{"compound": "Ir3BiPt2", "space_group": "Cmcm, No. 63", "method": "ML-r²SCAN", "small-sphere absorption in water over the 700–1350 nm range [μm²/μm³]": 2.90}
{"compound": "Pd6AuIn", "space_group": "C2/m", "method": "ML-r²SCAN", "worst-axis ρ0λ [×10⁻¹⁶ Ω m²]": 13.7}